tetragonal Ba2Sr2As2O (space group I4/mmm, tetragonal) by ML-r2SCAN and r2SCAN+rVV10 -> static k value 26.1
trigonal Ba3Bi2 (space group P-3m1, trigonal) by ML-r²SCAN -> static k value 21.6
AgBiZrSe4 (space group Imma) by ML-r²SCAN -> static k value 39.8
orthorhombic Zn2PN3 (space group Imm2, orthorhombic) by ML-r2SCAN and HSE06 -> static k value 9.9
orthorhombic NaThTaSn2N6 (space group P2221, orthorhombic) by ML-r²SCAN -> static k value 25.6
Sr2TiTa2WO12 (space group P3) by ML-r2SCANh -> static k value 16.6
rhombohedral NaMg6Sn4Hg2P11 (space group R3, rhombohedral) by ML-HSEsol -> static k value 12.0
C4H5N3S (space group P21/c) by ML-r²SCAN -> static k value 4.32
trigonal CaMg2S3 (space group P-3m1, trigonal) by ML-r²SCAN -> static k value 13.4
triclinic KBiO(SO4) (space group P-1, triclinic) by ML-r²SCAN -> static k value 11.5
tetragonal Ba3GeO5 (space group I4/mcm, tetragonal) by ML-r2SCAN0 -> static k value 21.3
orthorhombic FeAlSe2 (space group Pna21, orthorhombic) by ML-HSE -> static k value 8.6
K2LiSi3Au3S12 (space group P1) by ML-r2SCAN and r2SCAN+rVV10 -> static k value 7.7
monoclinic AgInSeS (space group Cc, monoclinic) by ML-r²SCAN -> static k value 10.6
tetragonal K3Rb3Sc6Se8S4 (space group I-42d, tetragonal) by ML-r2SCAN+rVV10 -> static k value 10.7
Na2Te2O7 (space group C2) by ML-r2SCANh -> static k value 9.7
trigonal SrCaMnF6 (space group P-31c, trigonal) by ML-r2SCAN+U and HSE06 -> static k value 7.3
monoclinic Ca4FeGe2O7 (space group Cc, monoclinic) by ML-r2SCAN+U, with HSE06's ε∞ -> static k value 13.1
tetragonal Ag2MgSiSe4 (space group I-4, tetragonal) by ML-r2SCANh -> static k value 8.2
tetragonal ZnGa2Te4 (space group I-4, tetragonal) by ML-HSEsol -> static k value 10.9
orthorhombic Ba2Sr2O(O2)3 (space group Pmma, orthorhombic) by ML-r²SCAN -> static k value 15.0
Ba2SmSbO6 (space group Fm-3m) by ML-r2SCAN and HSE06 -> static k value 23.2
monoclinic Ni(VO)2(GeO4)2 (space group C2/m, monoclinic) by ML-r2SCAN+U and HSE06 -> static k value 12.3
monoclinic LiAtO3 (space group Cc, monoclinic) by ML-r2SCAN and r2SCAN+rVV10 -> static k value 12.9
hexagonal Na6ZnO4 (space group P63mc, hexagonal) by ML-r2SCAN and r2SCAN+rVV10 -> static k value 7.6
triclinic RaPb(O2)2 (space group P-1, triclinic) by ML-r²SCAN -> static k value 12.3
orthorhombic Cu3VTe2S2 (space group Cmm2, orthorhombic) by ML-r²SCAN -> static k value 9.1
monoclinic MgCoF5 (space group C2/c, monoclinic) by ML-r2SCAN+U and HSE06 -> static k value 7.3
monoclinic CsNaTiS3 (space group C2/c, monoclinic) by ML-r2SCAN and r2SCAN+rVV10 -> static k value 10.7
rhombohedral Zn3BGaO6 (space group R3m, rhombohedral) by ML-r²SCAN -> static k value 9.0
monoclinic BaAsS3 (space group P21/c, monoclinic) by ML-r2SCAN and r2SCAN+rVV10 -> static k value 9.2
monoclinic AlTaWO7 (space group C2/m, monoclinic) by ML-r2SCAN and r2SCAN+rVV10 -> static k value 19.3